Pt₆Au₂Sb (C2/m)
functional: ML-r2SCAN
minimum unscreened ħω_p over polarizations: 3.52 eV

Ac₃Zn₂MnO₉ (P-3m1)
functional: ML-r²SCAN+U
R at λ = 650 nm: 9.0 %

Y₁₃Mo₃N₁₆ (Pm-3m)
functional: ML-r2SCAN
DOS(EF): 0.170 per eV per atom

ZrHf₃As₂Sn₂ (P3m1)
functional: ML-r2SCAN
Fermi-surface rms average of vF: 4.74 ×10⁵ m/s

Cu₃Cr₈SnSe₁₆ (R3m)
functional: ML-r2SCAN
bulk modulus (K): 77 GPa

Zr₂Ru₅ZnB₂ (P4/mbm)
functional: ML-r2SCAN
tensile modulus: 291 GPa

Rb₁₀PbSeS₅ (I4/m)
functional: ML-r²SCAN+rVV10
hole density-of-states effective mass: 14.7 m₀

La8Cd3HgO16 (C2/m)
functional: ML-r2SCAN
net magnetic moment μ: 0.000 μ_B/atom

BaYb3Zr4AlSb3 (Imma)
functional: ML-r²SCAN+rVV10
product of resistivity and mean free path: 42.9 ×10⁻¹⁶ Ω m²

Ba2OBr2 (Ibam)
functional: ML-r2SCAN
tensile modulus: 25.8 GPa

RuH₃O₃ (P2₁/c)
functional: ML-r²SCAN+rVV10 shifted to the HSE06 gap
direct contribution to the absorption coefficient at 589 nm: 1.0 per μm

Sr2BaSbP (P21/m)
functional: ML-r²SCAN+SOC
valence-band spin-splitting coefficient α: 0.0000 eV Å

ScLa7N8 (Pnna), (100) surface, from the bulk band edges
functional: ML-HSE06
electron affinity χ: 1.90 eV

PdSiSe₂F (P4/mmm)
functional: ML-r2SCAN
density: 5.40 g/cm³

film of L12 CuAu₃(100) on rhombohedral GeSb₂Te₄(0001)
functional: ML-r²SCAN+rVV10
interfacial dipole: 0.60 eV

U₃Ce₂N₂ (P2₁/m)
functional: ML-r²SCAN+rVV10
Debye temperature from the mean lattice vibrational frequency: 345 K